## Na9Ag3BiSn3O16(11-20) slab [R3m]
ML-DFT-r2SCAN results
VBM depth below vacuum: 4.12 eV

## In2PS [R-3m], phosphorus–indium anti-site defect pair, charge: 0
ML-DFT-r2SCAN results
formation energy of a close antisite pair: 2.34 eV

## interface of InxGa1−xAs (x = 0.5) with aluminum arsenide (substrate: AlAs0.8125P0.1875(001))
ML-HSE06 + spin-orbit coupling results
remark: this method failed a lab check
conduction band offset (AlAs relative to In0.5Ga0.5As): 0.42 eV

## PrAlO3 [P2_1/c]
ML-DFT-HSE06 results
remark: without LO-TO splitting
top zone-centre optical mode: 855 cm^-1